Predictions of a model fitted to DFT for possibly hypothetical materials

* Ta$_{0.62}$Bi$_{0.38}$O$_x$ glass: ML-r²SCAN (remark: a learned potential made the glass) zero-frequency dielectric constant 24.0
* silicon-carbon-nitrogen glass (42 at.% Si, 45 at.% C and 13 at.% N, density 2.965 g/cm³): ML-r²SCAN (remark: a learned potential made the glass) zero-frequency dielectric constant 12.5
* amorphous Li79Si18Ba3 oxide: ML-r²SCAN (remark: a learned potential made the glass) zero-frequency dielectric constant 8.0
* Al$_{0.75}$Sn$_{0.25}$O$_x$ glass: ML-r²SCAN (remark: a learned potential made the glass) zero-frequency dielectric constant 10.5
* aluminum hafnium silicon oxynitride glass (Al$_{0.37}$Hf$_{0.36}$Si$_{0.27}$O$_{0.87}$N$_{0.63}$): ML-r²SCAN (remark: a learned potential made the glass) zero-frequency dielectric constant 13.2
* SiZrTiO$_x$ glass (Si:Zr:Ti = 50:34:16): ML-r²SCAN (remark: a learned potential made the glass) zero-frequency dielectric constant 10.1
* ZnSiO$_x$ glass (Zn:Si = 82:18): ML-r²SCAN (remark: a learned potential made the glass) zero-frequency dielectric constant 10.6
* Ti$_{0.59}$Zr$_{0.38}$Ba$_{0.03}$O$_x$ glass: ML-r²SCAN (remark: a learned potential made the glass) zero-frequency dielectric constant 26.9
* tantalum aluminum oxynitride glass (Ta$_{0.81}$Al$_{0.19}$O$_{0.078}$N$_{1.488}$): ML-r²SCAN (remark: a learned potential made the glass) zero-frequency dielectric constant 22.8
* silicon hafnium aluminum oxynitride glass (Si$_{0.62}$Hf$_{0.23}$Al$_{0.15}$O$_{0.77}$N$_{0.77}$): ML-r²SCAN (remark: a learned potential made the glass) zero-frequency dielectric constant 10.1
* Cu–Ge–Se glass (26 at.% Cu, 42 at.% Ge and 32 at.% Se): ML-r²SCAN (remark: a learned potential made the glass) zero-frequency dielectric constant 21.4
* hafnium yttrium oxynitride glass (Hf$_{0.72}$Y$_{0.28}$O$_{1.132}$N$_{0.485}$): ML-r²SCAN (remark: a learned potential made the glass) zero-frequency dielectric constant 21.9
* amorphous P49Hf32Ni19 oxide: ML-r²SCAN (remark: a learned potential made the glass) zero-frequency dielectric constant 8.2
* amorphous Y70Hf30 oxide: ML-r²SCAN (remark: a learned potential made the glass) zero-frequency dielectric constant 19.0
* Si$_{0.46}$B$_{0.37}$Ti$_{0.17}$O$_x$ glass: ML-r²SCAN (remark: a learned potential made the glass) zero-frequency dielectric constant 4.88
* AlGaInO$_x$ glass (Al:Ga:In = 73:20:7): ML-r²SCAN (remark: a learned potential made the glass) zero-frequency dielectric constant 9.6
* La$_{0.47}$In$_{0.25}$Al$_{0.15}$Sr$_{0.13}$O$_x$ glass: ML-r²SCAN (remark: a learned potential made the glass) zero-frequency dielectric constant 19.2
* amorphous Fe71Ti20Mg9 oxide: ML-r²SCAN (remark: a learned potential made the glass) zero-frequency dielectric constant 17.9
* amorphous Ca63Co22Sc15 oxide: ML-r²SCAN (remark: a learned potential made the glass) zero-frequency dielectric constant 14.5
* glassy W–Ga–Si (55 at.% W, 33 at.% Ga and 12 at.% Si): ML-r²SCAN (remark: a learned potential made the glass) zero-frequency dielectric constant 18.2
* hafnium silicon yttrium oxynitride glass (Hf$_{0.79}$Si$_{0.14}$Y$_{0.07}$O$_{0.786}$N$_{0.786}$): ML-r²SCAN (remark: a learned potential made the glass) zero-frequency dielectric constant 21.8
* amorphous 72.4Al2O3·27.6TiO2: ML-r²SCAN (remark: a learned potential made the glass) zero-frequency dielectric constant 10.8
* amorphous S65In12Te23: ML-r²SCAN (remark: a learned potential made the glass) zero-frequency dielectric constant 16.5
* amorphous Zr43Hf37Ti11Al9 oxide: ML-r²SCAN (remark: a learned potential made the glass) zero-frequency dielectric constant 20.9
* As–Se–S glass (14 at.% As, 58 at.% Se and 28 at.% S): ML-r²SCAN (remark: a learned potential made the glass) zero-frequency dielectric constant 7.7
* Si$_{0.51}$La$_{0.32}$Al$_{0.17}$O$_x$ glass: ML-r²SCAN (remark: a learned potential made the glass) zero-frequency dielectric constant 10.7
* phosphorus oxynitride glass (PO$_{1.726}$N$_{0.516}$): ML-r²SCAN (remark: a learned potential made the glass) zero-frequency dielectric constant 5.34
* amorphous Hf58La34Ti8 oxide: ML-r²SCAN (remark: a learned potential made the glass) zero-frequency dielectric constant 21.6
* amorphous Li56Si44 oxide: ML-r²SCAN (remark: a learned potential made the glass) zero-frequency dielectric constant 6.37
* amorphous Si57Ag30Se13: ML-r²SCAN (remark: a learned potential made the glass) zero-frequency dielectric constant 18.6
* silicon lanthanum zirconium oxynitride glass (Si$_{0.67}$La$_{0.2}$Zr$_{0.13}$O$_{1.655}$N$_{0.164}$): ML-r²SCAN (remark: a learned potential made the glass) zero-frequency dielectric constant 9.8
* HfCaO$_x$ glass (Hf:Ca = 93:7): ML-r²SCAN (remark: a learned potential made the glass) zero-frequency dielectric constant 18.7